Machine-learning estimates, not calculations

Calculations on Zr(0001) bonded to anatase-structured TiO2(101) with ML-predicted r2SCAN+rVV10 (remark: this method failed a lab check: a work of adhesion's change between two substrates) yield a work of separation of 2.72 J/m².
Calculations on the orthorhombic FeAl3Si2(001)/cubic ZrC(100) interface with ML-predicted r2SCAN+rVV10 yield a work of separation of 2.39 J/m².
Calculations on the D88 Ti5Si3(10-11)/tetragonal TlInTe2(100) interface with ML-predicted r2SCAN+rVV10 (remark: this method failed a lab check: work of separation) yield a work of separation of 1.65 J/m².
Calculations on the tetragonal Ta3B2(111)/α-B6O(10-11) interface with ML-predicted r2SCAN+rVV10 (remark: this method failed a lab check: work of separation) yield a work of separation of 4.04 J/m².